# Neural-network predictions for possibly hypothetical materials (not first-principles results)

ML-r²SCAN+U shifted to the HSE06 gap run on Ca2 O4 Zn1 (I4_1/a, no. 88) finished: birefringence at 589 nm = 0.192